Output of a DFT surrogate for possibly hypothetical materials.

ML-r²SCAN+U gives orthorhombic GdFe2PbO5 (space group Pmma, #51) a F_vib(200 K) of 36.0 meV atom⁻¹.
ML-r2SCAN meta-GGA gives tetragonal DyPb2Sn (space group P4/nbm, #125) a lowest plasmon energy of 13.4 eV.
ML-r2SCAN meta-GGA gives Pb2AgSe (space group Cmcm) a product of bulk resistivity and mean free path (ρ0λ) along the optimal axis of 20.1 ×10⁻¹⁶ Ω m².
ML-r²SCAN + SOC gives monoclinic K6Si2OS6 (space group P21/c, #14) a conduction-band spin splitting of 0.0 meV.
ML-r2SCAN meta-GGA gives a (001)-oriented surface of orthorhombic Tm3N (space group Cmme, #67) a mean of the two principal surface stresses (tension positive) of 0.85 N/m.
ML-r2SCAN meta-GGA predicts that NaAlH4 (space group I41/amd) has a conduction-band density-of-states effective mass of 1.04 m₀.
ML-r²SCAN+rVV10 gives monoclinic Sr3W2Sb4 (space group C2/m, #12) a phonon band centre of 117 cm⁻¹.
ML-r²SCAN+U predicts that triclinic Mn9Ni3Mo8Se4O44 (space group P-1, #2) has a log-log slope of magnetic moment versus volume of 0.06.
ML-r²SCAN + SOC predicts that monoclinic C4H7F2NS2 (space group Cc, #9) has a r2SCAN gap with SOC of 3.65 eV.
ML-r2SCAN meta-GGA gives monoclinic Nb3In2O4 (space group C2/m, #12) (remark: probably metallic, and in good metals electrons carry most of the heat) a theoretical minimum κL of 1.08 W/(m·K).
ML-r²SCAN+rVV10 predicts that orthorhombic CsCuNpTe3 (space group Cmcm, #63) has a predicted lowest direct bandgap of 0.71 eV.
ML-r2SCAN meta-GGA gives Cs4Mo2SeS3O4 (space group P1) a polaron binding energy for electrons of 148 meV.
ML-r²SCAN shifted to the HSE06 gap gives MgGaSbO5 (space group C2/c) a 589 nm birefringence of 0.033.
ML-r2SCAN meta-GGA gives a (001)-oriented surface of tetragonal Li2Y9HoSc6Ge11 (space group P4mm, #99) a mean of the two principal surface stresses (tension positive) of 1.16 N/m.
ML-r2SCAN meta-GGA predicts that ScRhAgAu (space group Pmmm) has an imaginary part of the interband dielectric function at 2 eV of 38.5.
ML-r2SCAN meta-GGA predicts that InAu5Sb (space group P4/mmm) has a mean imaginary part of the interband dielectric function from 800 to 2500 nm of 50.7.
ML-r2SCAN meta-GGA predicts that rhombohedral Zr4C3S (space group R-3m, #166) has an average volume per atom of 14.3 Å³ per atom.
ML-r2SCAN meta-GGA predicts that hexagonal SrCu4Ga6 (space group P-6m2, #187) has an imaginary part of the interband dielectric function at 0.75 eV of 92.
ML-r²SCAN+rVV10 predicts that triclinic KRb4Li3Ge2S8 (space group P-1, #2) has an energy difference between the first and second conduction bands of 0.22 eV.
ML-r²SCAN shifted to the HSE06 gap predicts that Mg2Sn2AsP3 (space group C2) has a predicted absorption onset energy minus bandgap of 0.093 eV.
ML-r2SCAN meta-GGA predicts that Mg5Pd2Ga (space group I4/mcm) has a product of resistivity and mean free path of 18.3 ×10⁻¹⁶ Ω m².
ML-r2SCAN meta-GGA predicts that hexagonal NbPdGa (space group P63/mmc, #194) has a minimum unscreened ħω_p over polarizations of 3.93 eV.
ML-r²SCAN+U predicts that orthorhombic Hg2Rh2O5 (space group Pnma, #62) has a D_calc of 10.0 g/cc.
ML-r²SCAN+U shifted to the HSE06 gap predicts that triclinic Li2CdHf(P2O7)2 (space group P1, #1) has a linear absorption coefficient (direct transitions, 589 nm) of 0.0 per μm.
ML-r2SCAN meta-GGA predicts that monoclinic YGaSbAsO7 (space group P21, #4) has a stiffness matrix element C44 of 44.8 GPa.
ML-r2SCAN meta-GGA predicts that trigonal La3Ga5GeO14 (space group P3, #143) has an effective mass of conduction electrons within the a–b plane of 0.43 m₀.
ML-r2SCAN meta-GGA predicts that orthorhombic Zr3ScSn2AuS5 (space group Imma, #74) has an unscreened intraband plasma energy of 3.02 eV.
ML-r2SCAN meta-GGA gives SrPd7Bi2P2 (space group C2/m) an imaginary part of the interband dielectric function at 1 eV of 29.6.
ML-r²SCAN+U gives orthorhombic In2PuF6 (space group Immm, #71) a spacing between the uppermost valence band and the next one of like spin of 0.364 eV.
ML-r2SCAN meta-GGA gives Mn3Ga2B3As8O32 (space group C2) a hole density-of-states effective mass of 10.0 m₀.
ML-r²SCAN+rVV10 gives Sc2In2SeS3 (space group P3m1) a F_vib(200 K) of -0.6 meV atom⁻¹.